Machine-learning estimates, not calculations

Within ML-estimated HSE, Be on C's site next to interstitial Cl in 4H-SiC in P63mc (remark: shallow levels aren't counted) is found to have an ε(+1/0) − E_v of 0.87 eV.
Within estimated HSE, a pair made of Ti replacing Zr and a Mn interstitial in monoclinic zirconium dioxide in P2_1/c, monoclinic (remark: shallow levels aren't counted) is found to have an ε(+3/+2) − E_v of 2.05 eV.
Within ML-estimated r²SCAN, In-vacancy-assisted migration of In-site Mo in bixbyite indium(III) oxide in Ia-3, cubic (-2 charge state) is found to have a migration barrier of 2.93 eV.
W diffusing interstitially in cuprite copper(I) oxide in Pn-3m, cubic (+2 charge state) was studied in ML-estimated r²SCAN, where its migration barrier equals 1.05 eV.